Estimates, from a fitted model

For each compound: ML-estimated lattice constant a [nm]; ML-estimated energy of formation [eV per atom]; ML-estimated shear modulus μ [GPa]; ML-estimated Debye temperature θ_D [kelvin]
BSnF₆ (space group R3̄, no. 148) = 0.631 -2.72 9.6 220
Sr₃AsN (space group P6₃/mmc, no. 194) = 0.5585 -1.06 37.5 300
EuZn₁.₉Cd₀.₁Sn₂ (space group I4/mmm, no. 139) = 0.4616 -0.43 21.5 210
V₀.₃₅Ta₀.₆₅B₂ (space group P6/mmm, no. 191) = 0.3119 -0.68 229 740
K16Ta2OBr8 (space group R-3) = 1.102 -1.26 6.0 150
Tb3Fe29Ga4B10 (space group P4/nmm) = 0.947 -0.27 90 470
Ir₂YFe₃O₉ (space group P6₃/mmc, no. 194) = 0.651 -1.80 72 430
ZnCa (space group Pm3̄m, no. 221) = 0.3874 -0.24 18.5 270
Mn0.948Al0.8109Ga0.1431Ge1.098 (space group P6222) = 0.5098 -0.22 59 400
ordered In₀.₅Al₀.₅Sb (space group I4̄2d, no. 122) = 0.638 -0.21 26.3 240
K0.85Na0.15HF2 (space group I4/mcm) = 0.716 -2.42 12.2 310
PdTe0.34Bi0.66 (space group P63/mmc) = 0.4941 -0.38 23.2 160
Al₂Ni₂GdC (space group I4/mmm, no. 139) = 0.4019 -0.56 66 390
Sr₃C₆O₉Br₄ (space group P3, no. 143) = 0.836 -1.73 14.2 240
La₂Ge (space group P6₃/mmc, no. 194) = 0.4788 -0.72 25.9 210
ZnPtLa (space group P6̄2m, no. 189) = 0.718 -0.88 25.5 190
AlCuH5C5NO6 (space group P3c1) = 1.079 -0.89 13.2 350
GaRbSe₂ (space group R3̄m, no. 166) = 0.928 -1.12 11.0 170
Ho₀.₈₆Si₂Mg₂.₁₄ (space group P4/mbm, no. 127) = 0.711 -0.44 51 440
Ce3Bi4Gd3 (space group I-43d) = 0.881 -0.98 28.4 170
Fe₀.₇₂Co₀.₂₈Sb₂O₄ (space group P4₂/mbc, no. 135) = 0.881 -1.46 20.8 260
Pd₅V₃ (space group P6̄2m, no. 189) = 0.4623 -0.20 76 350
Mo0.2Pd0.8 (space group Fm-3m) = 0.5472 -0.09 76 320
Mo₁.₄Ir₂.₆ (space group Pm3̄n, no. 223) = 0.4981 -0.29 191 430